Surrogate-model predictions

[ML-r²SCAN+rVV10] film of MgAg(100) [Pm-3m] on TaN(11-20) [P-62m]: work of separation = 2.3 J/m^2